compound; space group; functional; remark; result
W2SnTaSrN7; #4; ML-r²SCAN; -; largest shear thickness coupling k2 7.3 %
ZnMg; #123; ML-r²SCAN; -; states at Fermi level 0.303 per eV per atom
amorphous Te50Bi40Si5Hf5 oxide; -; ML-r2SCAN+rVV10; a learned potential made the glass; mean coordination of the cations 4.76
Hf3AsSe2; #12; ML-r²SCAN; -; sunlight absorbed by an opaque piece 46.6 %